Learned estimates of DFT results for possibly hypothetical materials:

Al<sub>2</sub>Te<sub>2</sub>S (C222<sub>1</sub>), Al-site B (B<sub>Al</sub>) | an ML model of the study of a defect (r2SCAN+rVV10, against HSE06's band edges, with one trapped carrier's self-interaction removed) (remark: further charges may be stable) | defect formation energy at mid-gap under the most favorable growth conditions: 1.13 eV
Ba<sub>6</sub>Ra<sub>2</sub>Sb<sub>3</sub>AsO<sub>2</sub> (P-1) | ML-r2SCAN+rVV10 | conduction-band effective mass: 0.45 m_e